Machine-learning estimates, not calculations

Crystal; System; Theory; Energy lowering upon pairing, As_Al(+2) + N_i(-1) → As_Al–N_i(+1) [eV]
wurtzite AlN; As on Al's site next to interstitial N; ML-predicted HSE06; 2.14